Throughout this document, values are a machine-learned model's estimates of what the named functional would produce, not calculations or measurements. Some random noise has been added.

ML-HSE06 defect-pair binding energy (all species neutral, positive for attraction) for the first-neighbour pair formed by B occupying one W site and one Br atom in place of a host S atom in bulk 2H-WS2: 1.9 eV.
Within the ML-HSE06 approximation, the binding energy (neutral pair relative to its separate neutral parts, positive if bound) for P occupying one Ti site and Zr at an interstitial site side by side in anatase TiO2 takes the value about 1.4 eV.
For reference, the ML-r2SCAN segregation energy (best interface site versus semiconductor bulk, negative values favour pile-up) for the Si_Ge substitutional defect placed at the amorphous Lu2O3-on-Ge(001) interface (remark: an idealized interface; a learned potential made the glass) is about -2.3 eV.
ML-r2SCAN+rVV10 | the Ta(110)/HfO2(101) (tetragonal zirconia structure) junction incorporating C impurities at 4.5e14 cm⁻² (remark: this method failed a lab check: a work of adhesion's change between two substrates) | film-substrate work of separation (including relaxation, with the impurity remaining on the surface where it is more stable) | 1.9 J/m²
Note on Si (Fd-3m) containing the B interstitial attached to a single Te3V defect: sequential binding energy (energy with which the preformed neutral cluster holds one further neutral interstitial) with ML-HSE06 is 1.64 eV.
Q: What is the ML-HSE06 incremental binding energy (separate cluster and interstitial minus the combined complex, all neutral) for the complex formed when the Ti interstitial joins the dopant-decorated vacancy N4V in germanium? A: 3.0 eV.
With exchange and correlation described by ML-HSE06, the pair binding strength (energy by which the neutral pair lies below its separate neutral constituents) for the nearest-neighbour configuration of As occupying one O site and substitutional Ge on the Be site in BeO is about 5.4 eV.
For an extra W atom between lattice sites and the Cr_i defect in adjacent positions in the orthorhombic Si2N2O lattice (remark: all defects neutral), we find the ML-HSE06 pairwise binding energy to be 2.7 eV.
In the ML-r2SCAN description of a film of W(110) on β-YF3-type YF3(001) with B at 10.3 atoms per nm² at the interface (remark: not checked against measurements), the relaxed work of separation (cost per unit area of detaching the film, with the impurity on the more favourable face) is 0.34 J/m².
If you need the binding energy (cost of moving the two defects far apart, all species neutral) for a single Mn atom replacing Ge immediately neighbouring an interstitial Ti atom in Ge, ML-HSE06 gives 2.3 eV.
For substitutional Mg on the Si site at the interface that Si(001) forms with ErAs (rock salt) (remark: an idealized interface), the ML-r2SCAN interfacial segregation energy (energy at the preferred interface site, taking the semiconductor interior as zero) is -3.01 eV.
ML-HSE06 predicts the stepwise interstitial binding energy for the Zr_i defect attached to a vacant site bordered by one Zn in substitutional positions in Ge (Fd-3m) (remark: all defects neutral) to be 3.2 eV.
Question: For monolayer MoS2 with substitutional Si on the S site sitting right next to the In_Mo substitutional defect, what is the pair binding strength (energy by which the neutral pair lies below its separate neutral constituents) in ML-HSE06? Answer: about 0.96 eV.
ML-r2SCAN+rVV10 separation energy per unit area (after relaxation, impurity kept on the side that minimizes the energy) for the Bi(0001)/NbO(110) (niobium monoxide structure) junction incorporating 5.0e14 atoms/cm² of Mn (remark: this method has passed no lab check, and failed one on pairs that react): 2.2 J/m2.
Here the neutral-pair binding energy (positive when the pair is more stable than its separate neutral parts) for the nearest-neighbour configuration of the vanadium interstitial and substitutional Ge on the C site in C (Fd-3m) is given by ML-HSE06 as 1.01 eV.
What does ML-r2SCAN give for the best-site segregation energy of a single Bi atom replacing Si at the interface of SiGe(001) with an overlayer of YSi (CrB type) (remark: an idealized interface)? -0.81 eV.
ML-HSE06 puts the binding energy (neutral pair relative to its separate neutral parts, positive if bound) for SiGe containing an interstitial Ni atom and Ag at a site normally held by Si as nearest neighbours at 1.6 eV.
For N substituting for Si adjacent to substitutional Ni in silicon, the pair binding strength (energy by which the neutral pair lies below its separate neutral constituents) at the ML-HSE06 level of theory is 2.0 eV.
